{"compound": "Sr5Al4", "space_group": "C2/m", "method": "ML-r²SCAN", "imaginary part of the dielectric function at 633 nm": 12.8}
{"compound": "silver(001)/diniobium carbide (01−11)", "method": "ML-r2SCAN+rVV10", "remark": "this method failed a lab check", "work of adhesion (capped at twice the metal surface energy) [J/m²]": 2.44}
{"compound": "amorphous Sn46Sb31Zn19In4 oxide", "method": "ML-r2SCAN+rVV10", "remark": "a learned potential made the glass", "average cation coordination number": 5.51}
{"compound": "MnAlO(PO4)", "space_group": "P2_1/c, no. 14", "system": "at 300 K", "method": "ML-r2SCAN+U", "frequency below which phonons contribute 90% of κ_L [cm-1]": 164}